Output of a DFT surrogate for known or invented materials (not calculations).

Crystal  Theory  Remark  Work of interfacial separation [J/m2]
cubic Ti<sub>2</sub>C(100) on a tetragonal NbAs(103) substrate, coincidence cell 3  ML-r²SCAN+rVV10  this method failed a lab check  2.70
cubic YB<sub>6</sub>(110) on a hexagonal NbAu<sub>2</sub>(10-10) substrate  ML-r²SCAN+rVV10  this method failed a lab check  4.12
hexagonal WC(11-20) on a cubic MgAg(110) substrate  ML-r²SCAN+rVV10  this method failed a lab check  2.68
trigonal BaMg<sub>2</sub>P<sub>2</sub>(0001) on a trigonal Pr<sub>2</sub>O<sub>2</sub>Se(0001) substrate  ML-r²SCAN+rVV10  this method failed a lab check  1.02